{"formula": "tetragonal LiFe4C4", "sg": "I4/m", "case": "(100) surface", "xc": "ML-r²SCAN", "work function [eV]": 3.54}
{"formula": "orthorhombic BaY2S4", "sg": "Pnma", "case": "at 300 kelvin", "xc": "ML-r2SCAN+rVV10", "isotopically pure lattice thermal conductivity [W/(m K)]": 3.6}
{"formula": "rhombohedral Ba2SrMg9", "sg": "R-3m", "xc": "ML-r²SCAN", "bulk modulus [GPa]": 26.3}
{"formula": "CoFeS2", "sg": "P-4m2", "xc": "ML-HSE06", "electronic permittivity": 8.3}
{"formula": "monoclinic Zn2V4O9", "sg": "C2/c", "xc": "ML-r2SCAN+U+rVV10", "formation energy [eV/atom]": -2.27}
{"formula": "rhombohedral Sr4Sc5Pb6O15", "sg": "R32", "xc": "ML-r2SCANh", "formation energy [eV/atom]": -2.65}
{"formula": "triclinic Cd7AlP16", "sg": "P1", "xc": "ML-HSEsol", "static dielectric constant": 10.7}
{"formula": "triclinic CaZn4Si6HgAs12", "sg": "P-1", "xc": "ML-r2SCANh", "electronic permittivity": 11.0}
{"formula": "cubic Zn2InCuSe4", "sg": "Pn-3", "xc": "ML-r²SCAN", "bulk modulus [GPa]": 63}
{"formula": "La0.48W0.21Te0.21Ge0.1O1.97 glass", "xc": "ML-r²SCAN", "remark": "a learned potential made the glass", "static dielectric constant": 17.1}
{"formula": "Sr0.5Ca0.5SnO3/NaTaO3 on SrTiO3(001)", "xc": "an ML model of a dielectric-dependent hybrid + spin-orbit coupling", "remark": "this method failed a lab check", "electron barrier from the first layer into the second [eV]": -0.23}
{"formula": "amorphous Si56Ta25Sc12Al7 oxynitride with 23% N", "xc": "an ML model of a learned potential", "density [g/cm³]": 4.11}